Estimates, from a fitted model

# ML-estimated lattice part of the thermal conductivity [W/(m K)]; ML-estimated modulus of rigidity [GPa]
Cs$_{0.0648}$Ta$_{0.7452}$CoSb = 2.7 66
K$_2$PO$_2$ = 1.3 15.6
ordered GaAs$_{0.875}$P$_{0.125}$ (F$\bar{4}$3m, #216) = 22 47.5
Hf$_{1.04}$Mn$_{1.01}$Zn$_{0.05}$P$_{0.9}$ = 9 100
Eu$_{0.96}$Si$_{0.84}$Fe$_{3.16}$Sb$_{11.94}$ = 1.4 51
Ba$_3$NiC$_2$O$_4$ = 1.9 24.8
BaSn$_{2.83}$In$_{0.17}$ = 0.65 17.3
YbCd$_2$Bi$_2$ = 1.6 17.4
NiSe0.73S0.27 = 3.8 39.4
NiSiP$_2$ (Im$\bar{3}$, #204) = 18 67
ErTe8W6 = 2.1 28.2
Dy$_6$Pt$_{13}$Zn$_4$ = 2.6 62
NbSnRu$_2$ = 5.4 111
AlAuGd = 3.8 39.6
CuGaRu$_2$ = 9 86
ScMn$_{0.9}$Ir$_{0.1}$Sb = 4.1 48.0